Output of a DFT surrogate

Formula & Space group & System & Method & Remark & Result \\
\hline
La32SiN31 & Pm-3m & point defect Va_N⁰, N-rich limit & ML-r2SCAN & - & defect formation energy 0.98 eV \\
KRuC3N3 & Fm-3m & - & ML-DD-r2SCANH with spin-orbit coupling & - & estimated band gap 5.17 eV \\
C17H18W2OS & P-1 & - & ML-r2SCAN+rVV10 & - & mean electron mass 8.0 m_e \\
cubic SrTiO3 (110) deposited on tetragonal PdS (101), lattice match 2 & - & - & ML-r2SCAN+rVV10 & this method failed a lab check & work of separation 0.85 J/m² \\
Sn2Ga2Cs6O5(01-13) surface & P-3m1 & - & ML-r2SCAN+rVV10 & - & ionization energy 2.14 eV \\
TaN (110) contact to single-layer MoSSe (S side down) & - & - & ML-r2SCAN+rVV10 with HSE06 band edges & this method failed a lab check & electron barrier 0.52 eV \\
orthorhombic K2Se3 (110) deposited on orthorhombic Ca2Sn (001) & - & - & ML-r2SCAN+rVV10 & this method failed a lab check & work of separation 1.25 J/m² \\
NbRu2O6 & R3m & - & ML-r2SCAN & - & shear modulus 82 GPa \\
a-SiO2/PO_x/a-HfO2 (3.6×10¹⁴ P atoms/cm² in the interlayer) & - & - & ML-r2SCAN & a learned potential made the glass; this method failed a lab check; the HfO2 is largely crystalline & threshold shift -0.478 V \\
AlZr3N2 & P6_3/mmc & point defect Va_Zr⁰, Zr-rich limit & ML-r2SCAN & - & defect formation energy 3.17 eV \\
Y6Hf3Co8Si9Ir4 & P1 & - & ML-r2SCAN & - & bulk modulus 154 GPa \\
hexagonal Ru (0001) contact on cubic GaSb (110) & - & - & ML-r2SCAN+rVV10 with HSE06 band edges & this method failed a lab check & electron barrier 0.23 eV \\
Al0.75In0.25As/In0.3125Ga0.6875As0.875Sb0.125 heterostructure (substrate: GaSb(001)) & - & - & ML-HSE06+SOC & this method failed a lab check & hole barrier from the first layer into the second -0.45 eV \\
Au & Fm-3m & dilute limit of Sb doping & ML-r2SCAN & - & heat of solution from its element 0.60 eV \\
Fe5Ni & Cmmm & (010) surface & ML-r2SCAN+rVV10 & - & work function 4.77 eV \\
AuAc4NaO8 & C2/c & - & ML-r2SCAN & - & electronic permittivity by r2SCAN 4.38 \\
Al2Co3Pd2(010) surface & Ibam & - & ML-r2SCAN & - & work function 4.69 eV \\
amorphous Sb17Ge9Si8Se66 & - & - & ML-r2SCAN+rVV10 & a learned potential made the glass & formation energy -0.23 eV/atom \\
amorphous Dy0.7Hf0.3O1.65 on monolayer WS2 & - & - & ML-r2SCAN with hybrid band edges & a learned potential made the glass; this method failed a lab check; 4f levels left out & electron barrier 2.93 eV \\
Bi3Te4Br & P2_1/m & - & ML-r2SCAN & - & electronic permittivity 14.6 \\
AlGa on amorphous SiO2 & - & - & ML-r2SCAN & a learned potential made the glass & unrelaxed work of separation 0.55 J/m² \\
amorphous As28Sb14Se58 (at.%) & - & - & an ML model of a learned potential & - & density 4.56 g/cm³ \\
PtMnHfBaO7(010) surface & C2/m & - & ML-r2SCAN & - & ionization energy 4.90 eV \\
Im-3m Na(111) on P6222 NbGe2(0001) & - & - & ML-r2SCAN+rVV10 & this method failed a lab check & work of separation 1.17 J/m² \\